Properties predicted by machine learning:

VZr2CaSb3 in R3m, No. 160; ML-r2SCAN meta-GGA; transverse speed of sound: 2.55 km/s